ML-DFT-r2SCAN gives HfGaPt2 in #123 a root mean square (RMS) electron velocity on the Fermi surface of 7.15 ×10⁵ m/s.
ML-DFT-r2SCAN predicts that Sc4Pt in I4/m has a root mean square (RMS) electron velocity on the Fermi surface of 2.80 ×10⁵ m/s.
ML-DFT-r2SCAN gives TaTiZn7Mo2 in Cmmm a root mean square (RMS) electron velocity on the Fermi surface of 4.18 ×10⁵ m/s.
ML-DFT-r2SCAN predicts that Ca2Zn4AgGePt9 in #156 has a root mean square (RMS) electron velocity on the Fermi surface of 5.65 ×10⁵ m/s.
ML-DFT-r2SCAN gives Mg2PtGa3 in #194 a root mean square (RMS) electron velocity on the Fermi surface of 9.0 ×10⁵ m/s.
ML-DFT-r2SCAN gives Sr2Pd4AgSn3 in #115 a root mean square (RMS) electron velocity on the Fermi surface of 6.40 ×10⁵ m/s.
ML-DFT-r2SCAN predicts that SrZn11Al in #194 has a root mean square (RMS) electron velocity on the Fermi surface of 8.7 ×10⁵ m/s.
ML-DFT-r2SCAN predicts that CrCu3H8Pd6 in #75 has a root mean square (RMS) electron velocity on the Fermi surface of 5.31 ×10⁵ m/s.
ML-DFT-r2SCAN gives La16Mg3Zn4Pd in R3m a root mean square (RMS) electron velocity on the Fermi surface of 1.73 ×10⁵ m/s.
ML-DFT-r2SCAN gives Hg2PdTlO6 in #9 a root mean square (RMS) electron velocity on the Fermi surface of 1.68 ×10⁵ m/s.
ML-DFT-r2SCAN gives Sr2Ni4CuP3 in #115 a root mean square (RMS) electron velocity on the Fermi surface of 4.02 ×10⁵ m/s.
ML-DFT-r2SCAN predicts that Zr2Zn3In3Rh2 in #123 has a root mean square (RMS) electron velocity on the Fermi surface of 4.97 ×10⁵ m/s.